These calculated values have been blurred a little, so none is exact

wurtzite AlN (P63mc), C_N-Sc_Al complex; approximate HSE06 (remark: C_N–Sc_Al(+4) may not be converged); energy of the +4/+3 transition above the valence band top 0.54 eV